Estimated by a model fitted to DFT

HfSi (001) (Pnma) with a Rh (110) (Fm$\bar{3}$m) overlayer by ML-estimated r2SCAN+rVV10 -> W$_{sep}$ 4.8 J/m²
LiF (100) (Fm$\bar{3}$m) with a Na (100) (Im$\bar{3}$m) overlayer by ML-estimated r2SCAN+rVV10 (remark: this method failed a lab check: work of separation) -> W$_{sep}$ 0.2 J/m²
Cu(111) on YVO4(100) (zircon structure) by ML-estimated r2SCAN+rVV10 (remark: this method failed a lab check: a work of adhesion's change between two substrates) -> W$_{sep}$ 0.7 J/m²
FeRh (100) (Pm$\bar{3}$m) with a Co$_{2}$AlSi$_{2}$ (11$\bar{2}$0) (P$\bar{3}$m1) overlayer by ML-estimated r2SCAN+rVV10 -> W$_{sep}$ 3.6 J/m²
NbC (100) (Fm$\bar{3}$m) with a Re (0001) (P6$_{3}$/mmc) overlayer by ML-estimated r2SCAN+rVV10 -> W$_{sep}$ 3.7 J/m²
SrMg$_{2}$Bi$_{2}$ (10$\bar{1}$1) (P$\bar{3}$m1) with a HgCdTe$_{2}$ (001) (P$\bar{4}$m2) [zincblende (100)] overlayer by ML-estimated r2SCAN+rVV10 -> W$_{sep}$ 0.5 J/m²
P6222 NbGe2(10-10) on I-42d CuAlSe2(110) by ML-estimated r2SCAN+rVV10 (remark: this method failed a lab check: work of separation) -> W$_{sep}$ 1.4 J/m²
LiGa (110) (Fd$\bar{3}$m) with a TiSi$_{2}$ (010) (Fddd) overlayer by ML-estimated r2SCAN+rVV10 -> W$_{sep}$ 1.8 J/m²
Y$_{3}$Ge$_{5}$ (001) (Fdd2) with an YGe (111) (Cmcm) overlayer by ML-estimated r2SCAN+rVV10 -> W$_{sep}$ 1.8 J/m²
I4/m CsAgO(100) on Pnnm FeAs2(010) by ML-estimated r2SCAN+rVV10 -> W$_{sep}$ 0.8 J/m²
Ta(110) on Ga2O3(11−20) (corundum structure) by ML-estimated r2SCAN+rVV10 (remark: this method failed a lab check: a work of adhesion's change between two substrates) -> W$_{sep}$ 3.6 J/m²
Sr$_{2}$SnS$_{4}$ (100) (Ama2) with a LaRh$_{2}$ (110) (Fd$\bar{3}$m) overlayer by ML-estimated r2SCAN+rVV10 (remark: this method failed a lab check: work of separation) -> W$_{sep}$ 1.5 J/m²
ScTe (10$\bar{1}$0) (P6$_{3}$/mmc) with a Ti$_{2}$InN (0001) (P6$_{3}$/mmc) overlayer by ML-estimated r2SCAN+rVV10 -> W$_{sep}$ 1.5 J/m²
R-3 Mo3Te4(10-11) on I-42m V3S(101) by ML-estimated r2SCAN+rVV10 -> W$_{sep}$ 2.1 J/m²
Fm-3m Cu(110) on P63/mmc K3As(0001) by ML-estimated r2SCAN+rVV10 (remark: this method failed a lab check: work of separation) -> W$_{sep}$ 0.9 J/m²
Ni (001)/B-terminated MoB$_{2}$ (0001) stack by ML-estimated r2SCAN+rVV10 (remark: this method has passed no lab check, and failed one on pairs that react) -> W$_{sep}$ 4.8 J/m²
Ir (001)/TaSi$_{2}$ (10$\bar{1}$1) stack by ML-estimated r2SCAN+rVV10 (remark: this method has passed no lab check, and failed one on pairs that react) -> W$_{sep}$ 5.2 J/m²
Sr$_{2}$NBr (10$\bar{1}$4) (R$\bar{3}$m) with a ZrTe$_{3}$ (001) (P2$_{1}$/m) overlayer by ML-estimated r2SCAN+rVV10 (remark: this method failed a lab check: work of separation) -> W$_{sep}$ 0.6 J/m²
CdSnAs$_{2}$ (100) (I$\bar{4}$2d) with a ZrC (100) (Fm$\bar{3}$m) overlayer by ML-estimated r2SCAN+rVV10 (remark: this method failed a lab check: work of separation) -> W$_{sep}$ 1.2 J/m²
SiO$_{2}$ (100) (I$\bar{4}$2d) with a LiAlSi (110) (F$\bar{4}$3m) overlayer by ML-estimated r2SCAN+rVV10 -> W$_{sep}$ 1.9 J/m²
Fm-3m ThN(100) on P21/c TaON(100) by ML-estimated r2SCAN+rVV10 (remark: this method failed a lab check: work of separation) -> W$_{sep}$ 3 J/m²
K$_{2}$PtS$_{2}$ (011) (Immm) with a ScPd$_{3}$ (110) (Pm$\bar{3}$m) overlayer by ML-estimated r2SCAN+rVV10 (remark: this method failed a lab check: work of separation) -> W$_{sep}$ 1.1 J/m²
GaSb (110) (F$\bar{4}$3m) with an AlB$_{2}$ (10$\bar{1}$2) (P6/mmm) overlayer by ML-estimated r2SCAN+rVV10 (remark: this method failed a lab check: work of separation) -> W$_{sep}$ 1.3 J/m²
SrTiN$_{2}$ (001) (P4/nmm) with a CuCl (100) (F$\bar{4}$3m) overlayer by ML-estimated r2SCAN+rVV10 -> W$_{sep}$ 1.2 J/m²